| compound | space group | system | theory | remark | result |
|---|---|---|---|---|---|
| hexagonal NbN (10-12)/tetragonal SrWO4 (001) interface | - | - | ML-r2SCAN+rVV10 with HSE06 band edges | this method failed a lab check | n-type barrier height 1.05 eV |
| Cs2FeCl4 | Pnma | - | ML-r2SCAN+U+rVV10 and HSE06 | - | ion-clamped dielectric constant 2.65 |
| Ca2MnP2 | Ibam | - | ML-r²SCAN | - | CBM effective mass 0.74 m_e |
| Ag8Na7SbS16 (120) | C2/m | - | ML-r²SCAN | - | VBM depth below vacuum 4.67 eV |
| a-TiSe (atomic ratio Ti:Se = 12:88) | - | - | ML-r2SCAN+rVV10 | a learned potential made the glass | formation energy per atom (E_form) -0.19 eV per atom |
| Ag2VO2(AsO4) | P-1 | Cd_Ag | ML-HSE06 | further charges may be stable | (+/0) charge transition level above the VBM 2.04 eV |
| Fd-3m YRh2(110) on Fd-3m Ge(100), fit 2 | - | - | ML-r2SCAN+rVV10 | this method failed a lab check | work of separation 3.14 J m-2 |
| In2Mg2O7 | P-1 | - | ML-r2SCAN+U and HSE06 | - | static k value 9.7 |
| RbAg2VO4 | I-42m | - | ML-r²SCAN | - | effective mass (holes) 1.35 m_e |
| Y4Al3Ag2Sn4Pt | P-1 | - | ML-r²SCAN | - | ΔEf -0.67 eV per atom |
| FeZrGa metallic glass (atomic ratio Fe:Zr:Ga = 70:23:7) | - | - | ML-r²SCAN | a learned potential made the glass | formation energy per atom (E_form) 0.01 eV per atom |
| BaCaNiMg | R3m | - | ML-r2SCAN+rVV10 | - | bulk modulus B0 20.1 GPa |
| 1L-WSSe (Se side down)/NiSi2 (111) interface | - | - | ML-r2SCAN+rVV10 with HSE06 band edges | this method failed a lab check | n-type barrier height 1.13 eV |
| a-Al–Hf–O–N (20.5 at.% Al, 18.2 at.% Hf, 49.7 at.% O and 11.6 at.% N) | - | - | ML-r²SCAN | a learned potential made the glass | low-frequency dielectric constant 14.8 |
| Ge3C2Se3 | P-31c | - | ML-r²SCAN | - | electronic contribution to the dielectric constant from r2SCAN 10.7 |
| Si32H20Co2Ta2S8 | C2/m | - | ML-HSE06 | - | estimated energy band gap 1.28 eV |
| Tl11H13FN2O5 | P-1 | - | ML-r2SCAN+rVV10 | - | effective mass (holes) 1.46 m_e |
| Sm2ZnLaS6 | P21/c | - | ML-r²SCAN | without LO-TO splitting | ω_max(Γ) 347 cm^-1 |
| Al2Bi2S4Br3Cl | C2/m | - | ML-HSE06 | - | estimated energy band gap 2.77 eV |
| C2H10MoN2O10S2 | C2/c | - | ML-r2SCAN+U | - | bulk modulus B0 26.3 GPa |
| K2LiSnF6 | Fm-3m | - | ML-r²SCAN | - | estimated energy band gap 0.12 eV |
| a-Al–Na–Si–O (28.8 at.% Al, 10.9 at.% Na, 3.9 at.% Si and 56.4 at.% O) | - | - | ML-r2SCAN+rVV10 | a learned potential made the glass | elastic modulus (E) 97 GPa |
| CaNbTi metallic glass (atomic ratio Ca:Nb:Ti = 70:25:5) | - | - | ML-r²SCAN | a learned potential made the glass | density 2.47 g/cm3 |
| La2Zn2In | P4/mbm | - | ML-r²SCAN | - | bulk modulus B0 54 GPa |